Neural-network predictions for known or invented materials.

ML-HSE06 with spin–orbit coupling run on Zn0.8125Cd0.1875S0.625Te0.375/Al0.75Ga0.25As0.625P0.375 interface, coherently strained to (001)-oriented GaAs (remark: this method failed a lab check) finished: VBO (Zn0.8125Cd0.1875S0.625Te0.375 relative to Al0.75Ga0.25As0.625P0.375) = 0.05 eV
ML-r²SCAN+rVV10 run on Fr5HBr6 in No. 12 finished: estimated energy gap = 4.29 eV
ML-r2SCAN run on BeB2C in No. 5 finished: modulus of elasticity in shear = 166 GPa
ML-r2SCAN run on GaB26As27 in No. 216, (100) facet, from the bulk band edges finished: E_vac − E_VBM = 5.05 eV
ML-RPBE run on LiYRh2Sb2 in No. 164, (0001) facet finished: RPBE-calculated adsorption energy E_ads for OH = -0.97 eV
ML-r²SCAN+rVV10 run on Tb7NiI12 in R-3 finished: lattice contribution to the thermal conductivity at 300 K (directional average, single isotope per element, r2SCAN + BTE) = 0.66 W/(m·K)
ML-r²SCAN+rVV10 with HSE06 band edges run on Al3Sc(111) on top of InTaO4(010) (wolframite type) finished: Schottky barrier Φn = 1.17 eV
ML-r²SCAN+rVV10 with HSE06 band edges run on IrTe2–1L-WSSe (Se side down) interface (remark: this method failed a lab check) finished: Schottky barrier Φn = 1.45 eV